Surrogate-model predictions

crystal; space group; system; method; remark; result
4H-SiC; -; Al_C-Cr_i pair; estimated HSE06; shallow levels aren't counted; 0/-1 level, VBM-referenced 3.08 eV
h-BN; P63/mmc; nearest-neighbor pair of a fluorine interstitial and an Ag_B substitution; estimated HSE06; -; binding energy for E_F pinned at the valence band's top 1.12 eV
crystalline InGaZnO4, with Ga and Zn ordered in rows; -; 1NN complex of the Be-on-In substitution with the Si-on-Ga substitution; estimated HSE06; shallow levels aren't counted; E(+1/0) − E_VBM 0.53 eV
α-Al2O3; -; Mn interstitial in the first coordination shell of one H atom in an interstitial position; ML-predicted HSE06; -; pair binding energy at total charge +4 -0.79 eV
ZnTe; F-43m; Mo(i) in charge state 0, zinc-blende; ML-predicted r2SCAN; -; activation energy for migration 1.05 eV
o-HfO2; Pca21; 1NN complex of substitutional F on the O site with the Cu-on-Hf substitution; ML-estimated HSE06; shallow levels aren't counted; transition level above valence band (0/-1) 1.57 eV
BeO; P63mc; As hopping via vacancies, wurtzite, on O's site, paired with a vacancy of O, charge -1; ML-predicted HSE06; -; activation energy for migration 5.05 eV
rutile TiO2; -; single Re atom replacing Ti immediately neighbouring Lu occupying one Ti site; estimated HSE06; shallow levels aren't counted; -1/-2 thermodynamic level (from VBM) 3.37 eV
silicon; -; Pd_Si bound to a nearest-neighbour Si vacancy in charge state +1; ML-estimated r2SCAN; -; activation energy for migration 1.37 eV
C; Fd-3m; Bi replacing a C atom next to a C atom at an interstitial site; surrogate HSE06; -; fixed-charge binding energy for Bi_C(+1) + C_i(+1) → Bi_C–C_i(+2) 1.08 eV
zinc-blende AlAs; -; +3 state of diffusing Br interstitials; ML-r2SCAN; -; diffusion barrier 1.66 eV
β-Si3N4; -; Sr on Si's site next to a vacancy of Si; surrogate HSE06; shallow levels aren't counted; ε(-5/-6) − E_V 4.26 eV
fluorite CaF2; -; 1NN complex of the Cl interstitial with Ga at a site normally held by Ca; ML-estimated HSE06; -; neutral binding energy 4.37 eV
rhombohedral LaAlO3; -; H_i interstitial beside Ti in place of one Al atom; ML-estimated HSE06; -; energy lowering upon pairing, Ti_Al(+1) + H_i(+1) → Ti_Al–H_i(+2) -0.05 eV
hexagonal La2O3; -; nearest-neighbor pair of Re in place of one La atom and N at an O site; ML-predicted HSE06; -; binding energy (positive if they attract) (N_O(0) + Re_La(+3) → N_O–Re_La(+3)) 1.28 eV
ZrO2; P21/c; -6 state of vacancy-mediated Ba_Zr (V_Zr partner), monoclinic; ML-estimated r2SCAN; -; rate-limiting migration barrier 2.91 eV
GaN; -; -4 state of Fe(Ga) diffusing via V(Ga), wurtzite; ML-estimated r2SCAN; -; long-range migration barrier 2.01 eV
zircon, ZrSiO4; -; interstitial Ga atom [+3]; estimated r2SCAN; -; energy barrier for diffusion (excluding formation) 0.31 eV
quartz (SiO2); P3221; B on Si's site next to a vacancy of Si; ML-predicted HSE06; -; reaction energy gain for B_Si(-1) + v_Si(-4) → B_Si–v_Si(-5) -2.08 eV
zinc-blende GaP; -; Si_Ga substitution beside substitutional beryllium on the gallium sublattice; ML-predicted HSE06; -; binding energy (positive if they attract) (between neutral defects) 2.58 eV
wurtzite ZnO; -; Mg replacing a Zn atom paired with a F interstitial; surrogate HSE06; -; reaction energy gain for Mg_Zn(0) + F_i(+1) → Mg_Zn–F_i(+1) 0.23 eV
rutile SnO2; -; Ga replacing an O atom next to a C_i interstitial; ML-predicted HSE06; shallow levels aren't counted; transition level above valence band (+1/0) 2.76 eV
wurtzite AlN; -; manganese on the aluminum site beside an Ag_Al substitution; surrogate HSE06; -; association energy for Ag_Al(-1) + Mn_Al(0) → Ag_Al–Mn_Al(-1) 0.65 eV
rutile GeO2; -; complex of a Mn_Ge substitution and W replacing a Ge atom; surrogate HSE06; -; pair binding energy at total charge +3 -0.43 eV